Predictions of a model fitted to DFT for materials that may not exist (not calculations)

With ML-DFT (r2SCAN), we obtain for tetragonal Zr9AlSi2 [P4/mmm, #123] a Drude plasma energy ħΩ_p of 3.35 eV.

With ML-DFT (r2SCAN), we obtain for PdNi5Fe6 [Cmmm] a Drude plasma energy ħΩ_p of 6.39 eV.

With ML-DFT (r2SCAN), we obtain for tetragonal Hf4AlC2Se [I4/m, #87] a Drude plasma energy ħΩ_p of 3.38 eV.

With ML-DFT (r2SCAN), we obtain for tetragonal Ti4VNi3 [P4/mmm, #123] a Drude plasma energy ħΩ_p of 3.17 eV.

Calculations on tetragonal Th2Ti2InIr2W8 [P4mm, #99] with ML-DFT (r2SCAN) yield a Drude plasma energy ħΩ_p of 3.50 eV.

With ML-DFT (r2SCAN), we obtain for Cs2Cu3TePd4Se7 [Ibam] a Drude plasma energy ħΩ_p of 1.66 eV.

Calculations on orthorhombic La2Cu4GaGe3 [Imm2, #44] with ML-DFT (r2SCAN) yield a Drude plasma energy ħΩ_p of 4.25 eV.

With ML-DFT (r2SCAN), we obtain for tetragonal La2Zn11Ga2Ge11 [P4/mmm, #123] a Drude plasma energy ħΩ_p of 3.79 eV.

Calculations on rhombohedral RbMn4Se8 [R-3m, #166] with ML-DFT (r2SCAN) yield a Drude plasma energy ħΩ_p of 1.59 eV.

Calculations on cubic Ba3Ir4Al4 [I-43m, #217] with ML-DFT (r2SCAN) yield a Drude plasma energy ħΩ_p of 2.47 eV.

With ML-DFT (r2SCAN), we obtain for orthorhombic NiPd6Zn5 [Cmmm, #65] a Drude plasma energy ħΩ_p of 4.42 eV.

With ML-r2SCAN+rVV10, we obtain for orthorhombic ordered Ba0.75Sr0.25InSb [Cmcm, #63] a Drude plasma energy ħΩ_p of 1.61 eV.